Predictions of a model fitted to DFT for materials that may not exist.

* β-Al0.5Ga1.5O3/β-Al0.5In0.25Ga1.25O3 heterojunction grown on β-AlIn0.25Ga0.75O3(001): an ML model of a dielectric-dependent hybrid+SOC (remark: this method failed a lab check) conduction band step from β-Al0.5Ga1.5O3 to β-Al0.5In0.25Ga1.25O3 -0.2 eV
* PbTiO3/KTa0.75Nb0.25O3 heterojunction grown on PrScO3(001): an ML model of a dielectric-dependent hybrid+SOC (remark: this method failed a lab check) conduction band step from PbTiO3 to KTa0.75Nb0.25O3 0.0 eV
* SrTiO3/PbTi0.75Ge0.25O3 on SrTiO3(001): an ML model of a dielectric-dependent hybrid+SOC (remark: this method failed a lab check) conduction band step from SrTiO3 to PbTi0.75Ge0.25O3 -0.1 eV
* NaSbO3/K0.5Na0.5Ta0.25Nb0.75O3 heterojunction grown on SrTiO3(001): an ML model of a dielectric-dependent hybrid+SOC (remark: this method failed a lab check) conduction band step from NaSbO3 to K0.5Na0.5Ta0.25Nb0.75O3 0.6 eV
* NaTaO3/LaAl0.25Sc0.75O3 heterojunction grown on PbZr0.75Ti0.25O3(001): an ML model of a dielectric-dependent hybrid+SOC (remark: this method failed a lab check) conduction band step from NaTaO3 to LaAl0.25Sc0.75O3 2.2 eV
* LaScO3/K0.5Ag0.5NbO3 on NdScO3(001): an ML model of a dielectric-dependent hybrid+SOC (remark: this method failed a lab check) conduction band step from LaScO3 to K0.5Ag0.5NbO3 -3.1 eV
* La0.5Y0.5ScO3/BaTiO3 heterojunction grown on KNbO3(001): an ML model of a dielectric-dependent hybrid+SOC (remark: this method failed a lab check) conduction band step from La0.5Y0.5ScO3 to BaTiO3 -2.9 eV
* PbTiO3/K0.5Na0.5NbO3 heterojunction grown on NdScO3(001): an ML model of a dielectric-dependent hybrid+SOC (remark: this method failed a lab check) conduction band step from PbTiO3 to K0.5Na0.5NbO3 -0.4 eV
* SrTiO3/SrZr0.5Hf0.5O3 heterojunction grown on AgNbO3(001): an ML model of a dielectric-dependent hybrid+SOC (remark: this method failed a lab check) conduction band step from SrTiO3 to SrZr0.5Hf0.5O3 1.9 eV
* LaScO3/Ba0.5Sr0.5Hf0.25Ti0.75O3 on KTaO3(001): an ML model of a dielectric-dependent hybrid+SOC (remark: this method failed a lab check) conduction band step from LaScO3 to Ba0.5Sr0.5Hf0.25Ti0.75O3 -2.7 eV
* PbZr0.25Ge0.75O3/BaTiO3 heterojunction grown on PrScO3(001): an ML model of a dielectric-dependent hybrid+SOC (remark: this method failed a lab check) conduction band step from PbZr0.25Ge0.75O3 to BaTiO3 -0.3 eV
* YGa0.75Sc0.25O3/LaAl0.75Ga0.25O3 on YGa0.75Sc0.25O3(001): an ML model of a dielectric-dependent hybrid+SOC (remark: this method failed a lab check) conduction band step from YGa0.75Sc0.25O3 to LaAl0.75Ga0.25O3 -0.7 eV
* β-Al0.25In0.25Ga1.5O3/β-Al0.5Ga1.5O3 heterojunction grown on β-Al0.5In0.25Ga1.25O3(−201): an ML model of a dielectric-dependent hybrid+SOC (remark: this method failed a lab check) conduction band step from β-Al0.25In0.25Ga1.5O3 to β-Al0.5Ga1.5O3 0.2 eV
* PbGeO3/Sr0.5Pb0.5HfO3 heterojunction grown on AgTaO3(001): an ML model of a dielectric-dependent hybrid+SOC (remark: this method failed a lab check) conduction band step from PbGeO3 to Sr0.5Pb0.5HfO3 3.1 eV
* β-YIn0.5Ga0.5O3/β-Al0.5Ga1.5O3 heterojunction grown on β-Al0.75In0.5Ga0.75O3(001): an ML model of a dielectric-dependent hybrid+SOC (remark: this method failed a lab check) conduction band step from β-YIn0.5Ga0.5O3 to β-Al0.5Ga1.5O3 -0.3 eV
* β-Al1.5In0.25Ga0.25O3/β-AlGaO3 heterojunction grown on β-Al1.25Ga0.75O3(001): an ML model of a dielectric-dependent hybrid+SOC (remark: this method failed a lab check) conduction band step from β-Al1.5In0.25Ga0.25O3 to β-AlGaO3 0.1 eV
* CaSnO3/La0.5Bi0.5InO3 on BaTiO3(001): an ML model of a dielectric-dependent hybrid+SOC (remark: this method failed a lab check) conduction band step from CaSnO3 to La0.5Bi0.5InO3 0.8 eV
* La0.5Y0.5Ga0.5Lu0.5O3/KNbO3 heterojunction grown on KSbO3(001): an ML model of a dielectric-dependent hybrid+SOC (remark: this method failed a lab check) conduction band step from La0.5Y0.5Ga0.5Lu0.5O3 to KNbO3 -3.7 eV
* PbTiO3/K0.5Ag0.5Ta0.75Sb0.25O3 heterojunction grown on KTaO3(001): an ML model of a dielectric-dependent hybrid+SOC (remark: this method failed a lab check) conduction band step from PbTiO3 to K0.5Ag0.5Ta0.75Sb0.25O3 0.4 eV
* K0.5Na0.5TaO3/CaSnO3 heterojunction grown on SrTiO3(001): an ML model of a dielectric-dependent hybrid+SOC (remark: this method failed a lab check) conduction band step from K0.5Na0.5TaO3 to CaSnO3 0.7 eV
* KTaO3/SrSnO3 heterojunction grown on PbZr0.25Sn0.75O3(001): an ML model of a dielectric-dependent hybrid+SOC (remark: this method failed a lab check) conduction band step from KTaO3 to SrSnO3 0.0 eV
* AgTaO3/CaHfO3 on LaScO3(001): an ML model of a dielectric-dependent hybrid+SOC (remark: this method failed a lab check) conduction band step from AgTaO3 to CaHfO3 2.5 eV
* β-Al0.25Ga1.75O3/β-Al0.5In0.5GaO3 on β-Ga2O3(010): an ML model of a dielectric-dependent hybrid+SOC (remark: this method failed a lab check) conduction band step from β-Al0.25Ga1.75O3 to β-Al0.5In0.5GaO3 -0.4 eV
* AgTaO3/Sr0.5Ca0.5HfO3 heterojunction grown on SrZrO3(001): an ML model of a dielectric-dependent hybrid+SOC (remark: this method failed a lab check) conduction band step from AgTaO3 to Sr0.5Ca0.5HfO3 2.3 eV